{"formula": "bilayer CrOCl", "xc": "ML-r²SCAN+rVV10", "remark": "this method failed a lab check", "work of separation W_sep [J m-2]": 0.238}
{"formula": "bilayer Nb₂PtS₇", "xc": "ML-r²SCAN+rVV10", "remark": "this method failed a lab check", "work of separation W_sep [J m-2]": 0.327}
{"formula": "bilayer Ni₂In₂S₅", "xc": "ML-r²SCAN+rVV10", "remark": "this method failed a lab check", "work of separation W_sep [J m-2]": 0.398}
{"formula": "bilayer Fe₃Se₄", "xc": "ML-r²SCAN+rVV10", "remark": "this method failed a lab check", "work of separation W_sep [J m-2]": 0.378}
{"formula": "bilayer MgTl₂Se₄", "xc": "ML-r²SCAN+rVV10", "remark": "this method failed a lab check", "work of separation W_sep [J m-2]": 0.275}
{"formula": "bilayer CoSb2O3Cl2", "xc": "ML-r²SCAN+rVV10", "remark": "this method failed a lab check", "work of separation W_sep [J m-2]": 0.301}
{"formula": "bilayer TaS₃", "xc": "ML-r²SCAN+rVV10", "remark": "this method failed a lab check", "work of separation W_sep [J m-2]": 0.345}
{"formula": "bilayer SnBi2Te4", "xc": "ML-r²SCAN+rVV10", "remark": "this method failed a lab check", "work of separation W_sep [J m-2]": 0.310}
{"formula": "bilayer Nb4Co2PdS12", "xc": "ML-r²SCAN+rVV10", "remark": "this method failed a lab check", "work of separation W_sep [J m-2]": 0.348}
{"formula": "bilayer AlAs₂", "xc": "ML-r²SCAN+rVV10", "remark": "this method failed a lab check", "work of separation W_sep [J m-2]": 0.296}
{"formula": "bilayer BiAsO3", "xc": "ML-r²SCAN+rVV10", "remark": "this method failed a lab check", "work of separation W_sep [J m-2]": 0.372}
{"formula": "bilayer MgNiTe₄", "xc": "ML-r²SCAN+rVV10", "remark": "this method failed a lab check", "work of separation W_sep [J m-2]": 0.416}
{"formula": "bilayer NbTe4S", "xc": "ML-r²SCAN+rVV10", "remark": "this method failed a lab check", "work of separation W_sep [J m-2]": 0.336}
{"formula": "bilayer CrAs2S7", "xc": "ML-r²SCAN+rVV10", "remark": "this method failed a lab check", "work of separation W_sep [J m-2]": 0.240}
{"formula": "bilayer TaCoTe₃", "xc": "ML-r²SCAN+rVV10", "remark": "this method failed a lab check", "work of separation W_sep [J m-2]": 0.339}
{"formula": "bilayer NbBi₂Te₂S₂", "xc": "ML-r²SCAN+rVV10", "remark": "this method failed a lab check", "work of separation W_sep [J m-2]": 0.326}
{"formula": "bilayer InSiS", "xc": "ML-r²SCAN+rVV10", "remark": "this method failed a lab check", "work of separation W_sep [J m-2]": 0.254}
{"formula": "bilayer Bi₃S₄", "xc": "ML-r²SCAN+rVV10", "remark": "this method failed a lab check", "work of separation W_sep [J m-2]": 0.317}
{"formula": "bilayer NiC₂N₂Se₂", "xc": "ML-r²SCAN+rVV10", "remark": "this method failed a lab check", "work of separation W_sep [J m-2]": 0.231}
{"formula": "bilayer Ga₂Ge₂O₅(OH)₄ (space group 1)", "xc": "ML-r²SCAN+rVV10", "remark": "this method failed a lab check", "work of separation W_sep [J m-2]": 0.418}
{"formula": "bilayer SnIn₂S₄", "xc": "ML-r²SCAN+rVV10", "remark": "this method failed a lab check", "work of separation W_sep [J m-2]": 0.382}
{"formula": "bilayer TaFeTe4", "xc": "ML-r²SCAN+rVV10", "remark": "this method failed a lab check", "work of separation W_sep [J m-2]": 0.360}
{"formula": "bilayer GaAsSe₄", "xc": "ML-r²SCAN+rVV10", "remark": "this method failed a lab check", "work of separation W_sep [J m-2]": 0.256}
{"formula": "bilayer NbTe₂I₂", "xc": "ML-r²SCAN+rVV10", "remark": "this method failed a lab check", "work of separation W_sep [J m-2]": 0.238}
{"formula": "bilayer CoC₂N₂S₂", "xc": "ML-r²SCAN+rVV10", "remark": "this method failed a lab check", "work of separation W_sep [J m-2]": 0.219}
{"formula": "bilayer CrRb₂Se₄", "xc": "ML-r²SCAN+rVV10", "remark": "this method failed a lab check", "work of separation W_sep [J m-2]": 0.279}
{"formula": "bilayer HfFeTe", "xc": "ML-r²SCAN+rVV10", "remark": "this method failed a lab check", "work of separation W_sep [J m-2]": 0.437}
{"formula": "bilayer Ta3TeCl7", "xc": "ML-r²SCAN+rVV10", "remark": "this method failed a lab check", "work of separation W_sep [J m-2]": 0.242}
{"formula": "bilayer Sr₃Fe₂O₅Br₂", "xc": "ML-r²SCAN+rVV10", "remark": "this method failed a lab check", "work of separation W_sep [J m-2]": 0.317}
{"formula": "bilayer RhS", "xc": "ML-r²SCAN+rVV10", "remark": "this method failed a lab check", "work of separation W_sep [J m-2]": 0.521}
{"formula": "bilayer Pt₂N", "xc": "ML-r²SCAN+rVV10", "remark": "this method failed a lab check", "work of separation W_sep [J m-2]": 0.468}
{"formula": "bilayer ZrLuSe₆", "xc": "ML-r²SCAN+rVV10", "remark": "this method failed a lab check", "work of separation W_sep [J m-2]": 0.353}